Surrogate-model predictions

Compound & Symmetry & System & Theory & Remark & Result \\
\hline
CuAu-I ordered InGaAs2 & - & tin-iron pair (Sn_Ga–Fe_i), an ordered alloy & surrogate HSE06 & shallow levels aren't counted & transition level above valence band (+2/+1) 0.24 eV \\
YOF & R-3m & W migration by the interstitial mechanism, rhombohedral, charge +3 & estimated r2SCAN & - & migration barrier 2.14 eV \\
2H-MoS2 & - & germanium-yttrium pair (Ge_Mo–Y_Mo) & ML-HSE06 & - & binding energy (positive if they attract) (Ge_Mo(-1) + Y_Mo(-1) → Ge_Mo–Y_Mo(-2)) 0.1 eV \\
zinc-blende ZnTe & - & zinc divacancy (V_Zn–V_Zn) & ML-HSE06 & shallow levels aren't counted & transition level above valence band (-3/-4) 1.68 eV \\
cubic Cu2O & Pn-3m, cubic & chlorine-manganese pair (Cl_O–Mn_Cu) & ML-HSE06 & shallow levels aren't counted & transition level above valence band (+1/0) 0.95 eV \\
4H-SiC & P63mc, hexagonal & boron-palladium pair (B_Si–Pd_C) & ML-HSE06 & - & binding energy (positive if they attract) (between neutral defects) 3.1 eV \\
bixbyite Y2O3 & Ia-3, cubic & diffusion of the Sr_Y-V_Y complex, net charge -4 & estimated r2SCAN & - & migration barrier 2.76 eV \\
wurtzite GaN & P63mc & Na on Ga's site next to Y on Ga's site & ML-predicted HSE06 & shallow levels aren't counted & transition level above valence band (+1/0) 0.09 eV \\
zircon-type HfSiO4 & I41/amd, tetragonal & Zn_i diffusion, singly positive & ML-HSE06 & - & migration barrier 0.21 eV \\
HfZrO4 & Pc & B migration by the interstitial mechanism, ordered ferroelectric, charge +1 & estimated HSE06 & - & migration barrier 1.3 eV \\
wurtzite AlN & P63mc, hexagonal & calcium-carbon pair (Ca_Al–C_i) & surrogate HSE06 & shallow levels aren't counted & transition level above valence band (-1/-2) 4.19 eV \\
zinc-blende InP & - & beryllium-titanium pair (Be_In–Ti_In) & ML-predicted HSE06 & - & binding energy (positive if they attract) (Be_In(-1) + Ti_In(+1) → Be_In–Ti_In(0)) 0.26 eV \\
wurtzite BeO & P63mc & Br on O's site next to interstitial Ni & ML-HSE06 & - & binding energy (positive if they attract) (Br_O(+1) + Ni_i(0) → Br_O–Ni_i(+1)) 0.49 eV \\
hexagonal La2O3 & P-3m1, trigonal & diffusion of the Re_La-V_La complex, net charge -4 & ML-estimated HSE06 & - & migration barrier 2.01 eV \\
alpha-quartz SiO2 & - & zinc-potassium pair (Zn_Si–K_i) & ML-predicted HSE06 & - & binding energy (positive if they attract) (Fermi level at the conduction band's bottom) 0.24 eV \\
ZB GaAs & - & scandium-beryllium pair (Sc_Ga–Be_i) & ML-HSE06 & shallow levels aren't counted & transition level above valence band (+2/0) 1.02 eV \\
wurtzite ZnO & - & calcium-chromium pair (Ca_Zn–Cr_i) & estimated HSE06 & - & binding energy (positive if they attract) (Ca_Zn(0) + Cr_i(0) → Ca_Zn–Cr_i(0)) 0.11 eV \\
HfO2 & Pca21 & Ta on Hf's site next to interstitial C & ML-HSE06 & - & binding energy (positive if they attract) (Fermi level at the host's own trapped hole's level) -0.33 eV \\
zinc-blende CdTe & F-43m, cubic & Se_i diffusion, doubly positive & surrogate r2SCAN & - & migration barrier 0.74 eV \\
rhombohedral LiTaO3 & R3c, rhombohedral & interstitial vanadium diffusion, net charge +5 & ML-predicted r2SCAN & - & migration barrier 3.06 eV \\
ordered zinc-blende SiGe & F-43m, cubic & interstitial vanadium diffusion, singly positive & ML-estimated r2SCAN & - & migration barrier 1.11 eV \\
corundum Al2O3 & R-3c, rhombohedral & Ru_i diffusion, net charge +4 & ML-predicted r2SCAN & - & migration barrier 4.78 eV \\
2H-WSe2 & P63/mmc & Na on W's site next to P on Se's site & estimated HSE06 & - & binding energy (positive if they attract) (between neutral defects) 1.06 eV \\
SnO2 & P42/mnm & Fe migration by the vacancy mechanism, rutile, on Sn's site, paired with a vacancy of Sn, charge -5 & surrogate r2SCAN & - & migration barrier 1.94 eV \\